Within an ML model of a dielectric-dependent hybrid + spin-orbit coupling, the Y₀.₅Bi₀.₅InO₃/Ba₀.₅Sr₀.₅TiO₃ interface on NaTaO₃(001) (remark: this method failed a lab check) is found to have a conduction band offset of Ba₀.₅Sr₀.₅TiO₃ with respect to Y₀.₅Bi₀.₅InO₃ of -1.57 eV. Within ML-r2SCAN, crystalline V3Mo on amorphous Al2O3 (remark: a learned potential made the glass; this method failed a lab check) is found to have an effective work function of 4.02 eV. Ga₂Ge₂O₈Sr(023) surface in Cmcm, no. 63 was studied in ML-PBEsol, where its IP equals 6.52 eV. Within ML-r2SCAN with HSE06 band edges, a native Ti interstitial in Hf₂O₄₈Ti₂₁Zr in R3, no. 146 (remark: further charges may be stable) is found to have a (1+/0) charge transition level above the VBM of 3.85 eV.